Q: What does ML-r2SCAN give for MnV3Fe9IrPd13 (space group Pnma)?
A: The width of the hyperbolic frequency range is 0.000 eV.

Q: What does ML-r2SCAN give for Dy2AgMg4Rh3 (space group P-4m2)?
A: The width of the hyperbolic frequency range is 0.000 eV.

Task: estimate the ML-r2SCAN result for ZrTiCLa (space group No. 186).
Answer: width of the hyperbolic frequency range 0.000 eV

Task: estimate the ML-r2SCAN+rVV10 result for CoNb2Se2S4 (space group No. 12).
Answer: width of the hyperbolic frequency range 0.339 eV

Task: estimate the ML-r2SCAN result for Cu4La3Si4 (space group No. 71).
Answer: width of the hyperbolic frequency range 0.000 eV

Task: estimate the ML-r2SCAN result for Fe4VTiSi2 (space group No. 123).
Answer: width of the hyperbolic frequency range 0.000 eV

Task: estimate the ML-r2SCAN result for CuRh2Ti (space group No. 131).
Answer: width of the hyperbolic frequency range 0.000 eV

Task: estimate the ML-r2SCAN result for Pd2CoGa6Mg3La6 (space group No. 156).
Answer: width of the hyperbolic frequency range 0.000 eV

Task: estimate the ML-r2SCAN result for Sn3Li7 (space group No. 47).
Answer: width of the hyperbolic frequency range 0.009 eV

Q: What does ML-r2SCAN give for Co3Hf4Li3N2 (space group No. 8)?
A: The width of the hyperbolic frequency range is 0.000 eV.

Task: estimate the ML-r2SCAN result for Al4Mg2Sr3 (space group No. 12).
Answer: width of the hyperbolic frequency range 0.000 eV

Task: estimate the ML-r2SCAN result for RhIrAl2 (space group P4/mmm).
Answer: width of the hyperbolic frequency range 0.000 eV

Q: What does ML-r2SCAN give for AlSn3Pt12 (space group No. 123)?
A: The width of the hyperbolic frequency range is 0.000 eV.

Q: What does ML-r2SCAN+rVV10 give for Sc6AlCu2Ge2Bi (space group No. 71)?
A: The width of the hyperbolic frequency range is 0.000 eV.

Task: estimate the ML-r2SCAN result for Al2Au8Cu (space group No. 12).
Answer: width of the hyperbolic frequency range 0.000 eV

Task: estimate the ML-r2SCAN result for RhAlZrF (space group No. 6).
Answer: width of the hyperbolic frequency range 0.053 eV

Task: estimate the ML-r2SCAN result for PdMnGe (space group No. 189).
Answer: width of the hyperbolic frequency range 0.000 eV

Q: What does ML-r2SCAN give for Ba10Ga2Co9Ni3 (space group Pna21)?
A: The width of the hyperbolic frequency range is 0.000 eV.

Q: What does ML-r2SCAN give for Al2Zn7 (space group No. 162)?
A: The width of the hyperbolic frequency range is 0.000 eV.

Task: estimate the ML-r2SCAN result for Au3Ge2 (space group No. 51).
Answer: width of the hyperbolic frequency range 0.000 eV

Q: What does ML-r2SCAN give for Au2Pd2Al2Ca (space group No. 14)?
A: The width of the hyperbolic frequency range is 0.000 eV.

Task: estimate the ML-r2SCAN+rVV10 result for SnY6Te5 (space group No. 12).
Answer: width of the hyperbolic frequency range 0.000 eV

Q: What does ML-r2SCAN give for MoMgAl2 (space group No. 47)?
A: The width of the hyperbolic frequency range is 0.000 eV.

Q: What does ML-r2SCAN give for Ti3Ga9Cr2 (space group No. 164)?
A: The width of the hyperbolic frequency range is 0.000 eV.